Approximate values from a learned model for materials that may not exist (not simulated directly).

With ML-r2SCAN, we obtain for amorphous Ca56Al44 oxide (remark: a learned potential made the glass) a static dielectric constant of 11.1.
Calculations on In24As32Se44 glass with ML-r2SCAN (remark: a learned potential made the glass) yield a static dielectric constant of 17.5.
With ML-r2SCAN, we obtain for (ZrO2)0.87(Al2O3)0.13 glass (remark: a learned potential made the glass) a static dielectric constant of 20.6.
With ML-r2SCAN, we obtain for (HfO2)0.564(ZrO2)0.372(La2O3)0.064 glass (remark: a learned potential made the glass) a static dielectric constant of 21.6.